Output of a DFT surrogate:

| Formula | Symmetry | Theory | Interband ε_2 averaged over 800–2500 nm |
|---|---|---|---|
| WNb14Si | P4/mmm | ML-DFT (r2SCAN) | 52.8 |
| GaPd4Ba2As3 | P-4m2 | ML-DFT (r2SCAN) | 28.0 |
| Hf2LaN3 | P6_3/mmc | ML-DFT (r2SCAN) | 26.4 |
| AgRuLa2C | P4/mmm | ML-DFT (r2SCAN) | 21.7 |
| Au6BaSb2 | P4/mmm | ML-DFT (r2SCAN) | 24.8 |
| Al2Fe4Rh2C | P4/mmm | ML-DFT (r2SCAN) | 38.2 |
| Cu6ZrHf | Pmm2 | ML-DFT (r2SCAN) | 33.0 |
| PdRh2Mg2 | Immm | ML-DFT (r2SCAN) | 35.5 |
| PtPd3As2 | Cmc2_1 | ML-DFT (r2SCAN) | 45.4 |
| CaAl6SiSb3 | P-6m2 | ML-DFT (r2SCAN) | 27.3 |
| Ga3ScBa | Pm-3m | ML-DFT (r2SCAN) | 28.0 |
| Cr2S | P4/nmm | ML-r2SCAN+rVV10 | 18.6 |
| Al2Pd2ZrMg | P-3m1 | ML-DFT (r2SCAN) | 23.0 |
| ZnMg3Li | Cmcm | ML-DFT (r2SCAN) | 51.6 |
| VTi2Hf | Immm | ML-DFT (r2SCAN) | 36.4 |
| InPt2Ba | P6_3/mmc | ML-DFT (r2SCAN) | 25.6 |